Neural-network predictions for possibly hypothetical materials (not first-principles results).

| Compound | Space group | System | Functional | Remark | Result |
|---|---|---|---|---|---|
| IrSbS | Pbca | Cl on the S site (Cl_S) | ML-hybrid DFT (HSE06) | further charges may be stable | (0/-) defect level above the top of the valence band 1.84 eV |
| Pt3O6(As2O7) | Amm2 | - | ML-r²SCAN+rVV10 | - | shear modulus 35.2 GPa |
| NiInAsS | Pca21 | - | ML-HSEsol | - | predicted band gap Eg 0.36 eV |
| amorphous Hf0.57Lu0.35Si0.08O0.627N0.798 | - | - | ML-r²SCAN+rVV10 | a learned potential made the glass | formation energy -2.53 eV/atom |
| MgGaAl | F-43m | - | ML-DFT (r2SCAN) | - | E_f -0.08 eV/atom |
| YIr2Tb2 | P4/nmm | - | ML-DFT (r2SCAN) | - | bulk modulus B0 104 GPa |
| double perovskite Sr2ZnTeO6 | I4/m | - | ML-r²SCAN+U | - | bulk modulus B0 139 GPa |
| Rh(001)–tungsten carbide-type TaN(10−10) interface | - | - | ML-r²SCAN+rVV10 | this method failed a lab check | interfacial work of separation 3.29 J m⁻² |
| amorphous 58.7La2O3·19.2Al2O3·14.4Bi2O3·7.7BaO | - | - | ML-r²SCAN+rVV10 | a learned potential made the glass | volumetric mass density 6.14 g/cm³ |
| Cs2AgI3 | Pnma | - | ML-hybrid DFT (HSE06) | - | predicted band gap Eg 3.92 eV |
| TiTaMoO6 | I-42d | - | ML-r²SCAN+U | - | shear modulus 92 GPa |
| β-Ga2O3(010) with a LaZn5 overlayer | - | - | ML-r²SCAN with HSE06 band edges | this method failed a lab check | n-SBH 0.20 eV |